Estimates, from a fitted model

For each compound: ML-estimated thermal conductivity [W/(m K)]; ML-estimated bulk modulus [GPa]; ML-estimated shear modulus μ [GPa]; ML-estimated mean atomic volume [Å³]
TlSn5Se8 = 0.63 30.0 14 27.2
CuCr1.4Sn0.6S4 (space group Fd-3m) = 1.39 85 36 18.05
TiZr0.66Co0.34 = 7.0 112 35 17.98
Ca0.73Sr0.27F2 (space group Fm-3m) = 4.27 77 39 14.33
Sr2MgSb2 = 1.15 34.7 21 33.3
SiGe2S4 = 1.66 21.1 15 23.4
Zn0.986Te0.453Se0.302Sb0.259 = 3.70 55 27 26.2
CaTi4(AsO4)6 = 3.04 67 46 13.38
Tb2CaS4 = 1.84 72 33 23.1
Li2ZrSeO6 = 3.56 119 77 10.47
LiFeF4 = 3.87 61 34 11.06
Sr3AlP3 = 1.64 49.3 30 26.7
AgBi2Br7 = 0.295 18.9 7.1 32.2
Cs7K2Cd3I15 = 0.348 10.0 5.1 47.0
NaCaF3 = 3.66 57 32 13.81
CuIn0.4Al0.6Se2 = 2.33 65 26 22.7